Mg3Co2Zn (space group Fd-3m, No. 227) by ML-r2SCAN+rVV10 => Ranganathan–Ostoja-Starzewski anisotropy index 0.190
LaZrCu4Al2 (space group P-6m2, No. 187) by ML-r2SCAN => Ranganathan–Ostoja-Starzewski anisotropy index 0.276
Hf5Sn7O24 (space group P1) by ML-r2SCAN+rVV10 => Ranganathan–Ostoja-Starzewski anisotropy index 0.54
Ni5Cu4In (space group P4/mmm, No. 123) by ML-r2SCAN => Ranganathan–Ostoja-Starzewski anisotropy index 3.0
Cu6Zn8Ge (space group R-3) by ML-r2SCAN => Ranganathan–Ostoja-Starzewski anisotropy index 1.33
Si3Se2S2 (space group P-1, No. 2) by ML-r2SCAN => Ranganathan–Ostoja-Starzewski anisotropy index 4.7
BaSeAl3 (space group Cmcm, No. 63) by ML-r2SCAN => Ranganathan–Ostoja-Starzewski anisotropy index 0.50
F2Pt3AuAl4 (space group P-4m2, No. 115) by ML-r2SCAN => Ranganathan–Ostoja-Starzewski anisotropy index 2.21
Ce2SeC (space group P4/nmm) by ML-r2SCAN+rVV10 => Ranganathan–Ostoja-Starzewski anisotropy index 0.82
Ta9Ti6Sb6C8 (space group C2/c, No. 15) by ML-r2SCAN => Ranganathan–Ostoja-Starzewski anisotropy index 0.95
Ba2Ni3ZnSb4 (space group P-4m2, No. 115) by ML-r2SCAN+rVV10 => Ranganathan–Ostoja-Starzewski anisotropy index 0.124
Mg10CoIrPd8 (space group Cc, No. 9) by ML-r2SCAN => Ranganathan–Ostoja-Starzewski anisotropy index 1.38